Approximate values from a learned model (not first-principles results).

Y4ScTl6InTe12 (space group I-42d), (116) surface by ML-r²SCAN+rVV10 => E$_{surf}$ 0.45 J m⁻²
amorphous Sn58Ta22Si20 oxide by ML-r²SCAN+rVV10 (remark: a learned potential made the glass) => modulus of elasticity 100 GPa
monoclinic La$_{2}$Si$_{2}$O$_{7}$ (lanthanum pyrosilicate) (space group P2$_{1}$/c, no. 14), (10$\bar{1}$) slab by ML-DFT-r2SCAN => IP 5.68 eV
trigonal K$_{8}$LiTe (space group P3m1, no. 156), neutral Te vacancy (VTe), Te-rich by ML-DFT-r2SCAN => E$_{f}$ 3.19 eV